Task: estimate the ML-r2SCAN+rVV10 with HSE06 band edges result for a N_{Te} center in tetragonal Al2CuAgTe4 (I-42m, tetragonal) (growth conditions most conducive to defect formation) (remark: further charges may be stable).
Answer: formation energy with Fermi level in mid gap 2.61 eV

Q: What does ML-r²SCAN give for orthorhombic SnAl9Pu6Ge2 (Pmm2, orthorhombic)?
A: The bulk modulus is 72 GPa.

Q: What does ML-DD-RSH-CAM give for a Zr_{La} center in orthorhombic ULa2S5 (Pnma, orthorhombic) (remark: further charges may be stable)?
A: The transition level above valence band (+1/0) is 1.48 eV.

Task: estimate the ML-r²SCAN result for orthorhombic YAsS (Pnma, orthorhombic).
Answer: shear modulus 58 GPa

Task: estimate the ML-r2SCAN with HSE06 band edges result for a V_{O} center in cubic lanthanum dititanate (Fd-3m, cubic) (growth conditions most conducive to defect formation) (remark: further charges may be stable).
Answer: formation energy with Fermi level in mid gap -1.97 eV

Task: estimate the ML-HSE06+SOC result for GaAs0.875P0.125/Al0.1875Ga0.8125As0.625P0.375 on AlAs(001) (remark: this method failed a lab check).
Answer: electron barrier from the first layer into the second 0.22 eV

Q: What does ML-r²SCAN give for the (110) facet of orthorhombic FeGeTiO5 (Cmc21, orthorhombic)?
A: The surface energy is 0.77 J/m².

Q: What does ML-r²SCAN give for monoclinic ordered Ta2.25Nb0.75PC (Cm, monoclinic)?
A: The shear modulus is 137 GPa.

Task: estimate the ML-r2SCAN+rVV10 with HSE06 band edges result for Ba2ZnBi2(010) contacted by Re(0001) (remark: this method failed a lab check).
Answer: electron barrier -0.02 eV

Q: What does ML-r2SCAN+U give for monoclinic SrCoTe2O6 (C2/c, monoclinic)?
A: The mean electron mass is 3.4 electron masses.

Task: estimate the ML-r2SCAN+rVV10 result for Zr(0001) deposited on Mo-terminated MoB2(0001) (remark: this method failed a lab check).
Answer: work of separation 4.67 J/m²

Q: What does ML-r²SCAN give for tetragonal scandium arsenide (P4/nmm, tetragonal)?
A: The resistivity at 300 K is 29.8 μΩ cm.

Q: What does ML-r²SCAN give for the (102) facet of tetragonal GaCo5B2 (I4/mcm, tetragonal)?
A: The work function is 4.71 eV.

Task: estimate the ML-r2SCAN with hybrid band edges result for the Si–a-Hf0.8Ti0.2O2 interface (remark: a learned potential made the glass; this method failed a lab check).
Answer: electron barrier 0.96 eV

Q: What does ML-r2SCAN with HSE06 band edges give for a V_{O} center in triclinic ZnGeSiO5 (P1, triclinic) (growth conditions most conducive to defect formation) (remark: further charges may be stable)?
A: The formation energy with Fermi level in mid gap is 1.06 eV.

Q: What does ML-r²SCAN give for rhombohedral Hf2ONCl2 (R3m, rhombohedral)?
A: The energy of formation is -2.47 eV per atom.